crystal; method; remark; density [g/cm3]
amorphous Si43B36P14Zn7 oxide; ML-r²SCAN+rVV10; a learned potential made the glass; 2.3
amorphous tellurium titanium bismuth silicon oxide (Ti/(Te+Ti+Bi+Si) = 0.39, Bi/(Te+Ti+Bi+Si) = 0.07, Si/(Te+Ti+Bi+Si) = 0.05); ML-r²SCAN+rVV10; a learned potential made the glass; 5.0
Mo-La-Pd glass (29 at.% La and 27 at.% Pd, balance Mo); ML-r2SCAN; a learned potential made the glass; 8.7
amorphous Hf94Sr6 oxynitride with 50% N; ML-r²SCAN+rVV10; a learned potential made the glass; 9.7
amorphous gallium tantalum silicon oxide (Ga0.9Ta0.07Si0.03O1.585); ML-r²SCAN+rVV10; a learned potential made the glass; 5.4
amorphous titanium aluminum oxide (Al/(Ti+Al) = 0.34); ML-r²SCAN+rVV10; a learned potential made the glass; 3.7
amorphous Ge21Sb10S56Te13; ML-r²SCAN+rVV10; a learned potential made the glass; 3.5
amorphous Se55Ta38Ge7 oxide; ML-r²SCAN+rVV10; a learned potential made the glass; 5.5